Surrogate-model predictions

## ScRh3(100) [Pm-3m] deposited on Mo3Si(100) [Pm-3n]
ML-estimated r2SCAN+rVV10 results
interfacial work of separation: 5.4 J/m²

## LaOS(111) [Cmce] deposited on CdO(100) [Fm-3m]
ML-estimated r2SCAN+rVV10 results
interfacial work of separation: 0.79 J/m²

## P4/mmm TiAlN2(110) [rock salt (100)] on I41/amd WB(001)
ML-estimated r2SCAN+rVV10 results
interfacial work of separation: 2.12 J/m²

## CuAu(101) in contact with Ta-terminated TaN(10−12) (tungsten carbide structure)
ML-estimated r2SCAN+rVV10 results
remark: this method has passed no lab check, and failed one on pairs that react
interfacial work of separation: 3.58 J/m²

## Pt(100) [Fm-3m] deposited on PbSe(100) [Fm-3m]
ML-estimated r2SCAN+rVV10 results
remark: this method failed a lab check: work of separation
interfacial work of separation: 2.12 J/m²

## Co2FeAl(100) [Fm-3m] deposited on BaNb4O6(100) [P4/mmm]
ML-estimated r2SCAN+rVV10 results
interfacial work of separation: 4.69 J/m²

## Nb4AlC3(0001) [P6_3/mmc] deposited on NdMg2(111) [Fd-3m]
ML-estimated r2SCAN+rVV10 results
interfacial work of separation: 2.92 J/m²

## Zr(0001) in contact with ZnO(10−10) (wurtzite structure)
ML-estimated r2SCAN+rVV10 results
remark: this method failed a lab check: a work of adhesion's change between two substrates
interfacial work of separation: 2.81 J/m²

## TaSe3(10-1) [P2_1/m] deposited on V3B4(110) [Immm]
ML-estimated r2SCAN+rVV10 results
interfacial work of separation: 0.98 J/m²

## Tc(10-10) [P6_3/mmc] deposited on BaTe3(100) [P-42_1m]
ML-estimated r2SCAN+rVV10 results
remark: this method failed a lab check: work of separation
interfacial work of separation: 2.39 J/m²

## TaRu(110) [P4/mmm] deposited on Nb3Si2(110) [P4/mbm]
ML-estimated r2SCAN+rVV10 results
interfacial work of separation: 4.72 J/m²

## Pb(100) [Fm-3m] deposited on LaRu2(110) [Fd-3m]
ML-estimated r2SCAN+rVV10 results
interfacial work of separation: 2.08 J/m²

## CoGa3(100) [P4_2/mnm] deposited on W(100) [Im-3m]
ML-estimated r2SCAN+rVV10 results
interfacial work of separation: 4.46 J/m²

## GaN(0001)A [P6_3mc] deposited on GaSe(0001) [P-6m2]
ML-estimated r2SCAN+rVV10 results
interfacial work of separation: 0.55 J/m²

## Y(0001) in contact with ZrO2(210) (polar orthorhombic hafnia structure)
ML-estimated r2SCAN+rVV10 results
remark: this method failed a lab check: a work of adhesion's change between two substrates
interfacial work of separation: 2.29 J/m²

## P42/mnm IrO2(110) on R3m RbIO3(11-20)
ML-estimated r2SCAN+rVV10 results
remark: this method failed a lab check: work of separation
interfacial work of separation: 1.86 J/m²

## P63/mmc NiAs(10-10) on R-3m LaSb5O12(10-14)
ML-estimated r2SCAN+rVV10 results
remark: this method failed a lab check: work of separation
interfacial work of separation: 1.02 J/m²

## ZrO2(101) [P4_2/nmc] deposited on Rb2TeCl6(111) [Fm-3m]
ML-estimated r2SCAN+rVV10 results
interfacial work of separation: 0.43 J/m²

## Ga(010) in contact with Mo2N(101) (anti-anatase structure)
ML-estimated r2SCAN+rVV10 results
remark: this method has passed no lab check, and failed one on pairs that react
interfacial work of separation: 2.7 J/m²

## Rh2P(111) [Fm-3m] deposited on FePd(101) [P4/mmm]
ML-estimated r2SCAN+rVV10 results
interfacial work of separation: 2.93 J/m²

## ScAl3(110) [Pm-3m] deposited on Pt2Si3(10-10) [P6_3/mmc]
ML-estimated r2SCAN+rVV10 results
interfacial work of separation: 2.54 J/m²

## Pnma Ru2Si(001) on P-6m2 WC(11-20)
ML-estimated r2SCAN+rVV10 results
interfacial work of separation: 4.72 J/m²

## NbTe2(10-1) [C2/m] deposited on CuSe2(010) [Pnnm]
ML-estimated r2SCAN+rVV10 results
interfacial work of separation: 0.37 J/m²

## Pnma Ni3B(010) on P42/mnm MoO2(100)
ML-estimated r2SCAN+rVV10 results
interfacial work of separation: 2.13 J/m²

## ZrRh3(111) [Pm-3m] deposited on MnPt(001) [P4/mmm]
ML-estimated r2SCAN+rVV10 results
interfacial work of separation: 4.22 J/m²

## Y3Ge5(001) [Fdd2] deposited on BaSnO3(110) [Pm-3m]
ML-estimated r2SCAN+rVV10 results
remark: this method failed a lab check: work of separation
interfacial work of separation: 1.95 J/m²

## SrNb4O6(001) [P4/mmm] deposited on Pt2Si(112) [I4/mmm]
ML-estimated r2SCAN+rVV10 results
interfacial work of separation: 1.89 J/m²

## P21/c Pt5Se4(001) on I-42d CuGaSe2(110)
ML-estimated r2SCAN+rVV10 results
remark: this method failed a lab check: work of separation
interfacial work of separation: 0.6 J/m²

## Mo3Ge(100) [Pm-3n] deposited on CuCrO2(1-102) [R-3m]
ML-estimated r2SCAN+rVV10 results
remark: this method failed a lab check: work of separation
interfacial work of separation: 1.9 J/m²

## Y2C3(110) [I-43d] deposited on NaInS2(10-14) [R-3m]
ML-estimated r2SCAN+rVV10 results
remark: this method failed a lab check: work of separation
interfacial work of separation: 1.84 J/m²

## ScS(100) [Fm-3m] deposited on MgWO4(110) [P2/c]
ML-estimated r2SCAN+rVV10 results
remark: this method failed a lab check: work of separation
interfacial work of separation: 1.05 J/m²

## Fm-3m SrF2(110) on R-3m SrCN2(11-20)
ML-estimated r2SCAN+rVV10 results
interfacial work of separation: 0.66 J/m²